| Compound | Symmetry | Functional | Onset of direct absorption at 1 per μm [eV] |
|---|---|---|---|
| TiCu₄O₁₂ | P1 | ML-r2SCAN+U shifted to the HSE06 gap | 1.99 |
| AgC₁₂N₂H₈Cl | C2 | ML-r2SCAN+rVV10 shifted to the HSE06 gap | 2.51 |
| BeLa₂S₄ | Fd3̄m | ML-r2SCAN shifted to the HSE06 gap | 2.74 |
| NbMoF₆ | R3̄ | ML-r2SCAN+U shifted to the HSE06 gap | 2.16 |
| Na₃NpSe₄ | Cmmm | ML-r2SCAN+rVV10 shifted to the HSE06 gap | 1.20 |
| Ag₃SCl | Cmcm | ML-r2SCAN shifted to the HSE06 gap | 1.83 |
| HgIn₂Se₂ | P6̄m2 | ML-r2SCAN shifted to the HSE06 gap | 1.25 |
| CsK₂Au₃Sb₂ | R3̄m | ML-r2SCAN+rVV10 shifted to the HSE06 gap | 1.54 |
| Ba₃(UO₂)₂(As₂O₇)(AsO₄)₂ | C2/c | ML-r2SCAN shifted to the HSE06 gap | 4.68 |
| C₂₀H₂₃N₃Se₆S₂ | P1 | ML-r2SCAN+rVV10 shifted to the HSE06 gap | 2.53 |
| Mn₁₄H₁₈Cl₄ | P2₁/c | ML-r2SCAN+rVV10 shifted to the HSE06 gap | 2.67 |
| AgIn5Te8 | C2 | ML-r2SCAN+rVV10 shifted to the HSE06 gap | 1.16 |
| Co(CO₃)(O₂) | P1 | ML-r2SCAN+U+rVV10 shifted to the HSE06 gap | 3.43 |
| Sc15Cu4Ag3Ge6O48 | P-1 | ML-r2SCAN shifted to the HSE06 gap | 1.83 |
| NaFeMnH₆ | P6₃ | ML-r2SCAN shifted to the HSE06 gap | 2.70 |
| KCdAsI₆ | P312 | ML-r2SCAN+rVV10 shifted to the HSE06 gap | 3.06 |